Within ML-DFT (r2SCAN), IrTe2 on AlGaSb2(001) is found to have an interfacial energy γ of 0.4 J/m2.